Estimated by a model fitted to DFT

| formula | symmetry | case | theory | remark | result |
|---|---|---|---|---|---|
| hafnon (HfSiO4) | - | complex of C at the O position and Nb at the Hf position | surrogate HSE06 | shallow levels aren't counted | E(+1/0) - E_VBM 2.81 eV |
| m-HfO2 | - | complex of N at the O position and N at the O position | surrogate HSE06 | shallow levels aren't counted | E(+2/+1) - E_VBM 2.41 eV |
| HfZrO4 | Pc | Mn on Hf's site next to Mn on Hf's site, an ordered alloy | surrogate HSE06 | shallow levels aren't counted | E(+4/+3) - E_VBM 0.37 eV |
| h-BN | - | complex of Ga at the N position and La at the B position | ML-HSE06 | shallow levels aren't counted | E(0/−1) - E_VBM 3.99 eV |
| 2H-MoS2 | P6_3/mmc, hexagonal | complex of Fe at the Mo position and Sn at the Mo position | ML-HSE06 | shallow levels aren't counted | E(0/−1) - E_VBM 0.21 eV |
| alpha-Al2O3 | - | complex of N at the O position and Li in an interstitial position | ML-predicted HSE06 | shallow levels aren't counted | E(+2/+1) - E_VBM 0.95 eV |
| cubic GaAs | - | complex of Li at the Ga position and a Ga monovacancy | ML-estimated HSE06 | shallow levels aren't counted | E(−1/−2) - E_VBM 0.66 eV |
| rhombohedral LaAlO3 | R-3c | B on La's site next to Ga on O's site | ML-predicted HSE06 | shallow levels aren't counted | E(+3/+1) - E_VBM 2.79 eV |
| bixbyite In2O3 | Ia-3, cubic | complex of Mo at the In position and an O monovacancy | estimated HSE06 | shallow levels aren't counted | E(+2/+1) - E_VBM 2.16 eV |
| beta-Ga2O3 | - | complex of Re at the Ga position and Sb at the Ga position | ML-estimated HSE06 | shallow levels aren't counted | E(+5/+4) - E_VBM 0.9 eV |
| β-Si3N4 | P6_3/m, hexagonal | complex of Ga at the Si position and Se at the N position | surrogate HSE06 | shallow levels aren't counted | E(0/−2) - E_VBM 5.23 eV |
| 2H-WSe2 | - | complex of Nb at the W position and Sn at the W position | ML-HSE06 | shallow levels aren't counted | E(−2/−3) - E_VBM 1.13 eV |
| zinc-blende ZnS | F-43m, cubic | complex of Cl at the S position and K in an interstitial position | surrogate HSE06 | shallow levels aren't counted | E(+2/0) - E_VBM 2.59 eV |
| 2H-AlN | - | complex of As at the N position and Re at the Al position | surrogate HSE06 | shallow levels aren't counted | E(+2/+1) - E_VBM 2.22 eV |
| wurtzite GaN | - | complex of Cu in an interstitial position and Li in an interstitial position | ML-predicted HSE06 | shallow levels aren't counted | E(+3/+2) - E_VBM 0.06 eV |
| zinc-blende ZnTe | - | complex of Fe in an interstitial position and H in an interstitial position | estimated HSE06 | shallow levels aren't counted | E(+1/0) - E_VBM 1.08 eV |
| m-ZrO2 | - | complex of Cd at the Zr position and N at the O position | estimated HSE06 | shallow levels aren't counted | E(+5/+3) - E_VBM 0.46 eV |
| 4H-SiC | - | complex of Sc at the Si position and Cl in an interstitial position | surrogate HSE06 | shallow levels aren't counted | E(+1/0) - E_VBM 0.34 eV |
| Cu2O | Pn-3m, cubic | complex of N at the O position and Ta at the Cu position | ML-estimated HSE06 | shallow levels aren't counted | E(+1/0) - E_VBM 1.93 eV |
| MgO | Fm-3m | Ag on Mg's site next to a vacancy of O | ML-HSE06 | shallow levels aren't counted | E(+1/0) - E_VBM 3.06 eV |
| cubic diamond (C) | - | complex of a substitutional Pt atom and Cu in an interstitial position | ML-estimated HSE06 | shallow levels aren't counted | E(+1/0) - E_VBM 1.69 eV |
| Si2N2O | Cmc2_1, orthorhombic | complex of B at the Si position and Ga at the Si position | estimated HSE06 | shallow levels aren't counted | E(0/−1) - E_VBM 1.18 eV |
| InGaZnO4 | P2/m, monoclinic | complex of Al at the In position and K at the Ga position, long-range-ordered alloy | ML-estimated HSE06 | shallow levels aren't counted | E(+2/+1) - E_VBM 0.17 eV |
| diamond cubic Si | Fd-3m, cubic | complex of Cl in an interstitial position and Fe in an interstitial position | estimated HSE06 | shallow levels aren't counted | E(+2/+1) - E_VBM 0.14 eV |